A fitted model's guesses.

Compound & Symmetry & System & Method & Diffusion barrier [eV] \\
\hline
CdAl₂O₄ (cadmium aluminate) & Fd-3m & Vac_{O} migration, ion charge: -2, path: the easiest & ML-HSE06 on a learned potential's paths & 0.94 \\
CuP₂O₆ (copper metaphosphate) & C2/m & Vac_{Cu} migration, ion charge: 2, path: the easiest & ML-HSE06 on a learned potential's paths & 1.38 \\